Surrogate-model predictions

{"compound": "Pm-3m ThRh3(100) on Cmcm TaB(111)", "method": "ML-r²SCAN+rVV10", "work of separation [J/m²]": 5.11}
{"compound": "Yb3Si5 (10-11) grown on Pd3Te2 (010)", "method": "ML-r²SCAN+rVV10", "work of separation [J/m²]": 2.4}